Surrogate-model predictions

surrogate r2SCAN+rVV10 gives the I-42d CuInTe2 (110)/Pnma YF3 (010) interface an interfacial work of separation of 0.33 J m-2.
surrogate r2SCAN+rVV10 predicts that the F-43m TaRuSb (110)/Fm-3m NaBr (100) interface has an interfacial work of separation of 0.54 J m-2.
surrogate r2SCAN+rVV10 predicts that the C2/c Cu6Sn5 (100)/Pm-3m YPt3 (110) interface has an interfacial work of separation of 3.26 J m-2.
surrogate r2SCAN+rVV10 gives the I4/mcm AgAuF4 (101)/P63/mmc WSe2 (0001) interface an interfacial work of separation of 0.23 J m-2.
surrogate r2SCAN+rVV10 gives the C2/m Ni3Sn4 (001)/Fm-3m PbS (110) interface (remark: this method failed a lab check: work of separation) an interfacial work of separation of 1.07 J m-2.
surrogate r2SCAN+rVV10 predicts that Fm-3m PrN(100) on Fd-3m MgSc2S4(100) has an interfacial work of separation of 0.87 J m-2.
surrogate r2SCAN+rVV10 predicts that Ag(001) on BiOCl(001) (matlockite structure) (remark: this method failed a lab check: a work of adhesion's change between two substrates) has an interfacial work of separation of 0.51 J m-2.
surrogate r2SCAN+rVV10 predicts that the Pm-3m YPt3 (111)/Fm-3m NbN (100) interface has an interfacial work of separation of 2.5 J m-2.
surrogate r2SCAN+rVV10 predicts that the Ccce AuSn4 (001)/P63/mmc Tl (10-10) interface has an interfacial work of separation of 1.08 J m-2.
surrogate r2SCAN+rVV10 predicts that the Fd-3m Mg2GeO4 (110)/Fm-3m GeTe (110) interface has an interfacial work of separation of 1.35 J m-2.
surrogate r2SCAN+rVV10 gives the Fdd2 Y3Ge5 (011)/Cmcm TiSi2 (010) interface an interfacial work of separation of 2.25 J m-2.
surrogate r2SCAN+rVV10 predicts that the Pm-3n W (100)/Pm-3m VTc (111) interface has an interfacial work of separation of 5.98 J m-2.
surrogate r2SCAN+rVV10 gives the Pm-3m SrTl (110)/P-3m1 Nd2O3 (01-11) interface (remark: this method failed a lab check: work of separation) an interfacial work of separation of 0.9 J m-2.
surrogate r2SCAN+rVV10 gives Pm-3m Ti3AlN(100) on Fd-3m Ge(100) (remark: this method failed a lab check: work of separation) an interfacial work of separation of 3.35 J m-2.
surrogate r2SCAN+rVV10 predicts that the P63/mcm Zr5Al3C (10-10)/Im-3m Nb (100) interface has an interfacial work of separation of 3.53 J m-2.
surrogate r2SCAN+rVV10 gives the I4/mmm HfH2 (101)/Pm-3m LaCd (100) interface an interfacial work of separation of 1.69 J m-2.